## Si0.8125Ge0.1875/Si0.90625Sn0.09375 on Si0.25Ge0.75(001)
ML-HSE06 with spin–orbit coupling results
remark: this method failed a lab check
valence band discontinuity ΔE$_v$ (positive if higher in Si$_{0.8125}$Ge$_{0.1875}$): -0.01 eV

## junction between In$_{0.875}$Al$_{0.0625}$Ga$_{0.0625}$Sb and In$_x$Ga$_{1-x}$Sb (x = 0.8125), (001) orientation, at the in-plane lattice constant of In$_{0.9375}$Ga$_{0.0625}$Sb
ML-HSE06 with spin–orbit coupling results
remark: this method failed a lab check
valence band discontinuity ΔE$_v$ (positive if higher in In$_{0.875}$Al$_{0.0625}$Ga$_{0.0625}$Sb): -0.05 eV

## junction between Al$_x$Ga$_{1-x}$Sb (x = 0.9375) and InAs$_{1-x}$P$_x$ (x = 0.1875), (110) orientation, at the in-plane lattice constant of GaSb
ML-HSE06 with spin–orbit coupling results
remark: this method failed a lab check
valence band discontinuity ΔE$_v$ (positive if higher in Al$_{0.9375}$Ga$_{0.0625}$Sb): 0.31 eV

## junction between Ge$_{1-x}$Sn$_x$ (x = 0.0625) and Si$_{1-x}$Ge$_x$ (x = 0.96875), (001) orientation, at the in-plane lattice constant of Si$_{0.5}$Ge$_{0.5}$
ML-HSE06 with spin–orbit coupling results
remark: this method failed a lab check
valence band discontinuity ΔE$_v$ (positive if higher in Ge$_{0.9375}$Sn$_{0.0625}$): 0.17 eV

## junction between In$_{0.0625}$Al$_{0.9375}$As$_{0.8125}$P$_{0.1875}$ and Zn$_x$Cd$_{1-x}$Se (x = 0.8125), (110) orientation, at the in-plane lattice constant of GaAs
ML-HSE06 with spin–orbit coupling results
remark: this method failed a lab check
valence band discontinuity ΔE$_v$ (positive if higher in In$_{0.0625}$Al$_{0.9375}$As$_{0.8125}$P$_{0.1875}$): 0.40 eV

## junction between In$_{0.25}$Ga$_{0.75}$As$_{0.8125}$Sb$_{0.1875}$ and In$_{0.25}$Al$_{0.75}$As$_{0.5625}$Sb$_{0.4375}$, (001) orientation, at the in-plane lattice constant of InP
ML-HSE06 with spin–orbit coupling results
remark: this method failed a lab check
valence band discontinuity ΔE$_v$ (positive if higher in In$_{0.25}$Ga$_{0.75}$As$_{0.8125}$Sb$_{0.1875}$): 0.11 eV

## CdS0.8125Se0.1875/In0.875Ga0.125As0.3125P0.6875 on In0.75Al0.25As(001)
ML-HSE06 with spin–orbit coupling results
remark: this method failed a lab check
valence band discontinuity ΔE$_v$ (positive if higher in CdS$_{0.8125}$Se$_{0.1875}$): -0.92 eV

## junction between In$_{0.875}$Al$_{0.125}$As$_{0.25}$P$_{0.75}$ and InP, (001) orientation, at the in-plane lattice constant of GaAs
ML-HSE06 with spin–orbit coupling results
remark: this method failed a lab check
valence band discontinuity ΔE$_v$ (positive if higher in In$_{0.875}$Al$_{0.125}$As$_{0.25}$P$_{0.75}$): 0.08 eV